Machine-learning estimates for materials that may not exist.

When TiN(001) on HfO₂(001) (baddeleyite structure) is calculated with ML-r2SCAN+rVV10 with HSE06 band edges, the electron barrier is 1.23 eV. We ran an ML model of a learned potential on a-Ge-As-S-Se (35 at.% As, 19 at.% S and 5 at.% Se, balance Ge) and found that its density is 4.37 g/cm³. When the monoclinic Zn₂V₂O₇(021)/orthorhombic YAlO₃(100) interface is calculated with ML-r2SCAN+rVV10 (remark: this method failed a lab check), the work of separation is 1.72 J/m². We ran ML-r2SCAN on Co-Ni-Si-B metallic glass (31 at.% Ni, 9 at.% Si and 6 at.% B, balance Co) (remark: a learned potential made the glass; the modulus is about 15% above a fully relaxed glass's) and found that its Young's modulus is 148 GPa. When hexagonal Ni₅K (P6/mmm, no. 191) is calculated with ML-r2SCAN, the plasma frequency is 4.13 eV. We ran an ML model of a dielectric-dependent hybrid+SOC on the PbTiO₃/La₀.₅Bi₀.₅Al₀.₂₅Sc₀.₇₅O₃ interface grown on GdScO₃(001) (remark: this method failed a lab check) and found that its hole barrier from the first layer into the second is 0.34 eV. We ran ML-r2SCAN on triclinic AlMnTaZn (P1̄, no. 2) and found that its estimated band gap is 0.00 eV. We ran ML-r2SCAN with HSE06 band edges on a Li_Ca center in triclinic ZrCaGeO₅ (P1̄, no. 2) (remark: further charges may be stable) and found that its transition level above valence band (0/-1) is 1.48 eV. We ran ML-r2SCAN+rVV10 on orthorhombic SnAu₂Cs₂F₄ (Fddd, no. 70) and found that its estimated band gap is 1.12 eV. We ran ML-r2SCAN+rVV10 on monoclinic SrSi₄O₉ (C2, no. 5) and found that its formation energy is -3.10 eV/atom. We ran ML-r2SCAN+rVV10 on a-Te-Se-As (23 at.% Se and 7 at.% As, balance Te) (remark: a learned potential made the glass) and found that its formation energy is 0.11 eV/atom. When ScTiSbO6 (P-31m) is calculated with ML-r2SCAN, the mean lattice thermal conductivity with one isotope of each element at 300 K by the Boltzmann equation in r2SCAN is 8.6 W/(m K). We ran ML-r2SCAN on monoclinic Lu₂₃YCd₁₂O₄₈ (Cm, no. 8) and found that its estimated band gap is 2.58 eV. We ran ML-r2SCAN+U on Ca4Mn3Au4O15 (P-1) and found that its electron effective mass is 2.19 m_e. When a (011̄3)-oriented surface of trigonal ScGdRb₂S₄ (P3̄m1, no. 164) (from the bulk band edges) is calculated with ML-HSE06, the ionization potential is 4.93 eV. When TiAl2 on ZnO(000-1) is calculated with ML-r2SCAN with HSE06 band edges (remark: this method failed a lab check), the electron barrier is 0.01 eV. We ran ML-r2SCAN+U on Ba4Ga6Co2O15 (C2/c) (remark: without LO-TO splitting) and found that its highest zone-center phonon is 774 cm-1. We ran ML-r2SCAN+rVV10 on monoclinic CuYCaTe₃ (P2₁/m, no. 11) (at 300 K) and found that its isotopically pure lattice thermal conductivity is 1.45 W/(m K). When Ba0.5Pb0.5Hf0.75Ti0.25O3/Ba0.5Sr0.5HfO3 on PbHfO3(001) is calculated with an ML model of a dielectric-dependent hybrid+SOC (remark: this method failed a lab check), the electron barrier from the first layer into the second is 1.39 eV. We ran ML-r2SCAN+D3 on a-Se-As-Te (14 at.% As and 7 at.% Te, balance Se) (remark: a learned potential made the glass) and found that its estimated gap without tail states is 1.46 eV. We ran ML-r2SCAN on monoclinic Ba₂O₂Br₂ (C2/m, no. 12) and found that its formation energy is -2.41 eV/atom. When a-SiO₂/(Sn,In)Ox/a-HfO₂ (Sn:In = 75:25 in the interlayer) is calculated with ML-r2SCAN (remark: a learned potential made the glass; this method failed a lab check; the HfO2 is largely crystalline), the threshold shift is -0.043 V. We ran ML-r2SCAN with hybrid band edges on amorphous Ga₀.₈Zn₀.₂O₁.₄/single-layer MoS₂ (remark: a learned potential made the glass; this method failed a lab check) and found that its electron barrier is 0.32 eV. When a (223̄)-oriented surface of monoclinic GaMgAgSe₃ (Cc, no. 9) is calculated with ML-r2SCAN+rVV10, the ionization potential is 5.92 eV.